Estimates, from a fitted model

# ML-estimated thermal conductivity κ [W/(cm K)]; ML-estimated formation enthalpy [eV/atom]; ML-estimated bulk modulus B [GPa]; ML-estimated Debye temperature [kelvin]; ML-estimated CTE [10⁻⁶/K]
GaHO<sub>6</sub>Si<sub>2</sub> 0.0472, -2.62, 65, 562, 6.9
ZnAg2S2 0.00499, -0.42, 65, 205, 16.3
NaCl<sub>0.25</sub>F<sub>0.75</sub> 0.069, -2.73, 38.8, 418, 36.0
La<sub>2</sub>Ce<sub>3</sub>Al<sub>12</sub>In<sub>5</sub>Ag<sub>4</sub> 0.193, -0.44, 74, 276, 14.0
CuCr<sub>1.5</sub>Sn<sub>0.5</sub>S<sub>4</sub> 0.0149, -0.73, 85, 319, 10.5
Ag<sub>2</sub>YScF<sub>8</sub> (#88) 0.0120, -3.25, 79, 303, 17.0
ScCoSb 0.0463, -0.75, 109, 343, 12.1
Ta<sub>2</sub>PtO<sub>6</sub> 0.071, -2.45, 242, 410, 3.8
Zn<sub>3</sub>Si<sub>2</sub>Pd<sub>6</sub> 0.279, -0.61, 154, 311, 14.4
Ge<sub>0.72</sub>Sn<sub>0.28</sub> 0.071, 0.03, 66, 295, 6.6
SrMg(CO3)2 0.0314, -2.43, 83, 492, 15.6
Dy2MgZn3Te4Se3 0.0096, -1.17, 44.7, 204, 11.3
CdSnAg2Se4 0.0080, -0.38, 45.4, 167, 4.4
HfNiSb 0.110, -0.67, 131, 284, 10.9
Al0.37In0.63P 0.117, -0.50, 77, 355, 4.5
Li0.96Na0.04OsO3 0.081, -1.50, 154, 488, 10.8
Nb<sub>3</sub>Ni<sub>3</sub>Sb<sub>4</sub> 0.050, -0.38, 125, 317, 10.4
Ga<sub>0.92</sub>In<sub>0.08</sub>P 0.275, -0.50, 84, 425, 5.1
Al<sub>0.8</sub>B<sub>0.2</sub>N 0.126, -1.50, 218, 955, 4.7
Hg<sub>2</sub>Bi<sub>4</sub>WSe<sub>8</sub>S<sub>2</sub> 0.0051, -0.35, 43.5, 158, 15.8
SmGaS<sub>3</sub> 0.0128, -1.66, 72, 299, 11.8
Ca<sub>4</sub>ErBi<sub>3</sub>O<sub>10</sub> 0.0132, -2.50, 67, 312, 11.1
Ge<sub>0.95</sub>Si<sub>0.05</sub>O<sub>2</sub> (#19) 0.077, -2.00, 46.3, 390, 10.3
GdNi<sub>4</sub>Sb<sub>12</sub> 0.102, -0.32, 86, 258, 12.6